{"formula": "Pmc21 AlGaN2(110) [wurtzite (10-10)] on P-4m2 Ga2AsP(100) [zincblende (110)]", "xc": "ML-r2SCAN+rVV10 with HSE06 band edges", "valence offset (film less substrate) [eV]": -1.99}
{"formula": "V₂O₅(001) (P2₁/m)/MgI₂(0001) (P3̄m1) heterojunction", "xc": "ML-r2SCAN+rVV10 with HSE06 band edges", "valence offset (film less substrate) [eV]": -2.27}
{"formula": "Pm-3m KMgF3(100) on R-3 Zn2SiO4(11-20)", "xc": "ML-r2SCAN+rVV10 with HSE06 band edges", "valence offset (film less substrate) [eV]": -1.84}
{"formula": "Im-3 IrAs3(100) on Fm-3m Ar(110)", "xc": "ML-r2SCAN+rVV10 with HSE06 band edges", "valence offset (film less substrate) [eV]": 5.94}